Estimates for ideal, clean interfaces

{"compound": "Pm-3m Cu3Au(100)/Fd-3m TiW(111) [bcc (111)] interface", "method": "ML-estimated r²SCAN+rVV10", "work of separation [J/m²]": 4.07}
{"compound": "Pm-3m Mg3NF3(100) on P4mm PbTiO3(210)", "method": "ML-estimated r²SCAN+rVV10", "work of separation [J/m²]": 1.61}
{"compound": "Fm-3m TiN(100)/Pm-3n Mo3Ga(100) interface", "method": "ML-estimated r²SCAN+rVV10", "work of separation [J/m²]": 2.72}
{"compound": "C2/m NbAs2(20-1) on I41/amd MoB(001)", "method": "ML-estimated r²SCAN+rVV10", "work of separation [J/m²]": 2.41}
{"compound": "Fddd Ag2SO4(001)/Pmn21 Cu2ZnSiS4(110) interface", "method": "ML-estimated r²SCAN+rVV10", "work of separation [J/m²]": 0.76}
{"compound": "P-3m1 TiSe2(0001)/P6/mmm TaB2(10-12) interface", "method": "ML-estimated r²SCAN+rVV10", "work of separation [J/m²]": 1.52}
{"compound": "Pnma Cr3C2(001)/P63/mmc NiSb(0001) interface", "method": "ML-estimated r²SCAN+rVV10", "work of separation [J/m²]": 3.93}
{"compound": "Pnma PtGe(001)/I41/amd MoB(001) interface", "method": "ML-estimated r²SCAN+rVV10", "work of separation [J/m²]": 2.63}
{"compound": "Pm-3n V3Sb(110)/Im-3m V(100) interface", "method": "ML-estimated r²SCAN+rVV10", "work of separation [J/m²]": 5.15}
{"compound": "P-6m2 MoP(10-10)/Fm-3m Pb(100) interface", "method": "ML-estimated r²SCAN+rVV10", "work of separation [J/m²]": 1.28}
{"compound": "VSi2(0001) covered by Pt(111)", "method": "ML-estimated r²SCAN+rVV10", "remark": "this method has passed no lab check, and failed one on pairs that react", "work of separation [J/m²]": 4.76}
{"compound": "I4/mmm SrGa4(112)/F-43m ScAuSn(110) interface", "method": "ML-estimated r²SCAN+rVV10", "remark": "this method failed a lab check: work of separation", "work of separation [J/m²]": 1.83}
{"compound": "P-31m Li2ZrF6(10-10)/R-3m AgInO2(01-12) interface", "method": "ML-estimated r²SCAN+rVV10", "work of separation [J/m²]": 0.43}
{"compound": "Pm-3m AuZn(110) on Fm-3m HfN(100)", "method": "ML-estimated r²SCAN+rVV10", "work of separation [J/m²]": 2.22}
{"compound": "Fm-3m CaF2(110)/Fm-3m RbF(100) interface", "method": "ML-estimated r²SCAN+rVV10", "work of separation [J/m²]": 0.45}
{"compound": "Pm-3m TiIr3(100)/I4/m Hf5Te4(110) interface", "method": "ML-estimated r²SCAN+rVV10", "work of separation [J/m²]": 2.79}